Properties predicted by machine learning (not first-principles results)

| crystal | method | valence offset (film less substrate) [eV] |
|---|---|---|
| ThOS(001) [P4/nmm]/SrTiO3(100) [Pm-3m] interface | ML-r2SCAN+rVV10 with HSE06 band edges | -0.1 |
| Fm-3m HgF2(110) on P4mm PbTiO3(100) | ML-r2SCAN+rVV10 with HSE06 band edges | -1.8 |
| Ba3As2O8(0001) [R-3m]/SiS2(110) [Ibam] interface, coincidence cell 2 | ML-r2SCAN+rVV10 with HSE06 band edges | 1.0 |
| PbTiO3(100) [Pm-3m]/AgCoO2(0001) [P6_3/mmc] interface | ML-r2SCAN+rVV10 with HSE06 band edges | -1.0 |